These calculated values have been blurred a little, so none is exact.

In this work, the (2+/+) CTL above the VBM for the (Ge_{Si} + S_{C}) complex in 4H-silicon carbide at the approximate HSE06 level is about 2.44 eV.
Based on approximate HSE06, the (-/3-) CTL above the VBM for P on Si's site in ZrSiO4 (I41/amd) (remark: some electrons of P_Si(-3) may be the host's own) is estimated at 5.90 eV.
Q: What is the approximate HSE06 (0/-) CTL above the VBM for Au on Si's site next to Sb on Si's site in diamond cubic Si (Fd-3m)? A: about 0.49 eV.
The short answer is that the approximate HSE06 (8+/6+) CTL above the VBM for the (S_{O} + Sn_{Hf}) complex in monoclinic hafnium oxide (remark: S_O–Sn_Hf(+8) has rearranged away from the named sites; the host may rearrange around S_O–Sn_Hf(+8); S_O–Sn_Hf(+8) may not be converged; the host may rearrange around S_O–Sn_Hf(+6); S_O–Sn_Hf(+6) may not be converged; a level of S_O–Sn_Hf may be missing) is about 0.19 eV.
Q: What is the approximate r²SCAN (+/0) CTL above the VBM for the (Li_{Al} + Ti_{Al}) complex in aluminum nitride (AlN)? A: 0.1 eV.
The approximate HSE06 number for the (2+/0) CTL above the VBM of B on Ga's site next to F on N's site in wurtzite GaN (P63mc) is about 2.46 eV.
The short answer is that the approximate PBE0 (+/0) CTL above the VBM for the (B_{Si} + O_{N}) complex in sinoite (disilicon dinitride oxide) is 0.01 eV.
In the approximate HSE06 description of the (C_{O} + Zn_{Al}) complex in alpha-alumina (R-3c), the (+/-) CTL above the VBM is about 3.28 eV.
With the approximate r²SCAN functional, the (2-/3-) CTL above the VBM for the V_{Si} defect in alpha-quartz silica (P3_221) (remark: the host may rearrange around v_Si(-2); v_Si(-3) may not be converged) works out to 4.48 eV.
Turning to the (Al_{Si} + Si_{Hf}) complex in hafnon (hafnium silicate) (remark: Al_Si–Si_Hf can rearrange into a lower defect), the approximate r²SCAN (-/2-) CTL above the VBM amounts to 4.5 eV.
For reference, the approximate HSE06 (4+/2+) CTL above the VBM for the (C_{O} + Li_{Ga}) complex in beta-gallium oxide (remark: C_O–Li_Ga(+4) has rearranged away from the named sites) is 2.9 eV.
Density functional theory with approximate PBE0 puts the (0/-) CTL above the VBM for C on O's site next to Y on Hf's site in HfO2 (Pca21) at 3.84 eV.
The table lists the approximate HSE06 (2-/4-) CTL above the VBM for the V_{Hf} defect in HZO (HfZrO4) (Pc, compositionally ordered alloy) (remark: v_Hf can rearrange into a lower defect) as about 1.77 eV.
For the (F_{O} + Sr_{Hf}) complex in polar orthorhombic hafnium oxide (Pca2_1), the approximate HSE06 (-/3-) CTL above the VBM is about 5.45 eV.
Here the (+/0) CTL above the VBM for the (Ga_{Si} + S_{C}) complex in 4H-silicon carbide is given by approximate HSE06 as 3.33 eV.
